Estimates, from a fitted model

compound | ML-estimated thermal conductivity [W/(cm K)]
NH4Cu2(BO3)Cl2 is 0.0107
RbAg2Cl3 is 0.00270
Mg2Ge0.57Si0.43 is 0.0400
MgSi0.95Ge0.05N2Yb0.02O0.03 is 0.163
Cs4HgBr6 is 0.00343
Eu0.96Ca0.04Cd2P2 is 0.0319
In0.6426Sn0.0714Pd0.852Au0.434 is 0.261
Ho2Hf2S7 is 0.0105